Values estimated by a neural network for known or invented materials

ML-RPBE gives the MnLa₄Te₃(001) surface [I4/mmm, no. 139] a ΔE_S (RPBE) of -2.3 eV.

ML-r2SCAN meta-GGA predicts that the (0001) surface of Ti6CTe [R-3m] has a DFT-r2SCAN NH₃ adsorption energy of -1.3 eV.

ML-RPBE predicts that the (001) surface of FeCuAl2 [P4/mmm] has a ΔE_H (RPBE) of -0.2 eV.

ML-r2SCAN meta-GGA predicts that the Y₃NiSbPd₁₈Au(001) surface [P4/mmm, no. 123] has a DFT-r2SCAN NH₃ adsorption energy of -0.9 eV.

ML-r2SCAN meta-GGA gives the WSc₂Te₅(10-12) surface [P6₃/mmc, no. 194] an energy of sulfur adsorption with the regularized-restored SCAN (r²SCAN) functional of -1.0 eV.

ML-RPBE gives the MgPt₂Nb₂(10-11) surface [R-3m, no. 166] a ΔE_H (RPBE) of -0.6 eV.

ML-r2SCAN meta-GGA predicts that the Fe₁₀BaSb₉As₇(010) surface [Pm, no. 6] has an energy of hydrogen adsorption with the regularized-restored SCAN (r²SCAN) functional of -0.4 eV.

an ML model of the study of adsorption in HSE06 (starting from r2SCAN's structures) predicts that the WCuAgS₄(001) surface [I222, no. 23] has an E_ads(O) from HSE06 of 2.3 eV.

ML-RPBE predicts that the (001) surface of FeCo2Be [P4mm] has a ΔE_ads(CH₃) at the RPBE level of 0.6 eV.

ML-RPBE predicts that the RuC(111) surface [Fm-3m, no. 225] has a ΔE_ads(OH) at the RPBE level of -0.1 eV.

ML-RPBE predicts that the FeSm₂BaS₅(112) surface [I4/mcm, no. 140] has a ΔE_O (RPBE) of 0.6 eV.

an ML model of the study of adsorption in HSE06 (starting from r2SCAN's structures) gives the Ti₃SiO(130) surface [Cmcm, no. 63] an E_ads(H) from HSE06 of -1.3 eV.

an ML model of the study of adsorption in HSE06+D4 (starting from r2SCAN's structures) gives the Mg₃SrSiN₄(101) surface [P4₂/m, no. 84] an E_ads of H₂O (HSE06+D4) of -1.2 eV.

an ML model of the study of adsorption in HSE06+D4 (starting from r2SCAN's structures) predicts that the CrW₄V₅(110) surface [P4/mmm, no. 123] has an E_ads of HCOO (HSE06+D4) of -3.3 eV.

ML-RPBE predicts that the CoAl₂Ta₃(100) surface [P4₁32, no. 213] has a ΔE_ads(OH) at the RPBE level of -1.6 eV.

ML-r2SCAN meta-GGA predicts that the Co₄La₈Sr(101) surface [I4/m, no. 87] has an energy of oxygen adsorption with the regularized-restored SCAN (r²SCAN) functional of -3.0 eV.

ML-r2SCAN meta-GGA predicts that the CoInSi(101) surface [Pnma, no. 62] has an energy of hydrogen adsorption with the regularized-restored SCAN (r²SCAN) functional of -0.5 eV.

an ML model of the study of adsorption in HSE06+D4 (starting from r2SCAN's structures) gives the Ru₃ZnGe₄(012) surface [P2₁/m, no. 11] an E_ads of CO (HSE06+D4) of -2.1 eV.

ML-RPBE gives the Ga₄Mn(110) surface [I4/mmm, no. 139] a ΔE_ads(OH) at the RPBE level of -0.2 eV.

ML-RPBE gives the ZnSrB₂O₅(011) surface [P-1, no. 2] a ΔE_O (RPBE) of 3.2 eV.

an ML model of the study of adsorption in HSE06 (starting from r2SCAN's structures) gives the Ti₃Te₂(211) surface [I4/mmm, no. 139] an E_ads of OH (HSE06) of -1.9 eV.

an ML model of the study of adsorption in HSE06+D4 (starting from r2SCAN's structures) gives the Rh₄NiSr₂As₃(110) surface [P-4m2, no. 115] an E_ads of HCOO (HSE06+D4) of -2.8 eV.

ML-r2SCAN meta-GGA predicts that the AlFeSm₃S₇(11-20) surface [P6₃, no. 173] has an energy of oxygen adsorption with the regularized-restored SCAN (r²SCAN) functional of 0.1 eV.

an ML model of the study of adsorption in HSE06+D4 (starting from r2SCAN's structures) gives the Nd(NO₃)₃·6H₂O(001) surface [P-1, no. 2] an E_ads of CO (HSE06+D4) of -0.4 eV.